{"formula": "F6LiMnRh", "sg": "No. 102", "xc": "ML-r²SCAN+U shifted to the HSE06 gap", "RI at 589 nm (polarization ⊥ c)": 1.71}
{"formula": "BaF11LiZr2", "sg": "No. 87", "xc": "ML-DFT (r2SCAN)", "transverse sound velocity [km s⁻¹]": 2.60}
{"formula": "CaLaPdZn", "sg": "No. 166", "xc": "ML-DFT (r2SCAN)", "min. plasma freq. [eV]": 2.79}
{"formula": "K3La3Ga2Cu12Si4", "sg": "Pm", "xc": "ML-DFT (r2SCAN)", "imaginary part of the interband dielectric function at 1.5 eV": 17.2}
{"formula": "CuNiO4Ti", "sg": "No. 74", "xc": "ML-HSE06, on the structure from r²SCAN+U, of the electrons alone, at long wavelengths", "double refraction": 0.188}
{"formula": "Mg3Sn2O7", "sg": "Cmc21", "xc": "ML-DFT (r2SCAN)", "largest effective transverse piezoelectric coefficient of a clamped film [C m⁻²]": 0.71}
{"formula": "C2SiZr", "sg": "No. 8", "xc": "ML-GW (G0W0 from r²SCAN)", "estimated minimum vertical band gap in the presence of SOC [eV]": 1.91}
{"formula": "ordered Na0.25Li1.75Sb4O11", "sg": "No. 12", "xc": "ML-r²SCANh", "V/N [Å³/atom]": 11.6}
{"formula": "SnMgF6", "sg": "C2/c", "xc": "ML-DFT (r2SCAN)", "electronic contribution to the polarizability [Å³ per formula unit]": 6.56}
{"formula": "Au12In8Mg3Sc", "sg": "No. 139", "xc": "ML-DFT (r2SCAN)", "imaginary part of the interband dielectric function at 5 eV": 3.39}
{"formula": "BO4Sb", "sg": "No. 152", "xc": "ML-DFT (r2SCAN)", "D_calc [g cm⁻³]": 4.40}
{"formula": "Au10Hf12Mg3Se5", "sg": "No. 38", "xc": "ML-DFT (r2SCAN)", "imaginary part of the interband dielectric function at 0.5 eV": 45.0}